VNiGeN (space group P$\bar{3}$m1) by ML-r2SCAN meta-GGA → intraband plasma frequency 4.1 eV
Pd$_{4}$B$_{3}$ (space group R$\bar{3}$m) by ML-r2SCAN meta-GGA → intraband plasma frequency 4.7 eV